Surrogate-model predictions for materials that may not exist (not calculations)

## AlTa3O6 (space group P6322)
ML-r2SCAN and HSE06 results
high-frequency relative permittivity: 7.48